Machine-learning estimates, not calculations

crystal	space group	system	functional	result
4H-SiC	P63mc	P on Si's site next to W on C's site	ML-hybrid DFT (HSE06)	binding energy (positive if they attract) (P_Si(+1) + W_C(+1) → P_Si–W_C(+2)) 0.08 eV
beta-Ga2O3	-	S-Be pair (S_O–Be_i)	ML-estimated hybrid DFT (HSE06)	binding energy (positive if they attract) (S_O(+2) + Be_i(+2) → S_O–Be_i(+4)) -0.94 eV
rhombohedral perovskite AlLaO3	-	Ta-Ni pair (Ta_Al–Ni_i)	estimated hybrid DFT (HSE06)	binding energy (positive if they attract) (Ta_Al(+1) + Ni_i(0) → Ta_Al–Ni_i(+1)) 0.47 eV
m-HfO2	-	Ba-P pair (Ba_Hf–P_O)	ML-hybrid DFT (HSE06)	binding energy (positive if they attract) (Fermi level at mid-gap) 1.16 eV
GaN	-	Fe-W pair (Fe_Ga–W_Ga)	ML-predicted hybrid DFT (HSE06)	binding energy (positive if they attract) (Fe_Ga(-1) + W_Ga(+1) → Fe_Ga–W_Ga(0)) 0.73 eV
α-quartz SiO2	P3221	B on Si's site next to a vacancy of Si	ML-hybrid DFT (HSE06)	binding energy (positive if they attract) (B_Si(-1) + v_Si(-2) → B_Si–v_Si(-3)) -0.6 eV